Estimates, from a fitted model

Reminder to self: ML-estimated compression modulus of Li15Si3.97Ge0.03 = 28.4 GPa.
The ML-estimated lattice constant a exhibited by AgAsF6 (R-3) is 5.119 Å.
Hint: RhP0.8Cu0.2S has an ML-estimated fundamental gap of 1.4 eV.
Properties of CuSi (P63/mmc)
ML-estimated enthalpy of formation: -0.05 eV/atom